Surrogate-model predictions

When hexagonal CdS(10-10) on a cubic AlAs(111)B substrate is calculated with estimated r²SCAN+rVV10, the work of separation is 1.44 J/m². We ran estimated r²SCAN+rVV10 on tetragonal Pd4S(110) on an orthorhombic PtSi(011) substrate and found that its work of separation is 3.7 J/m².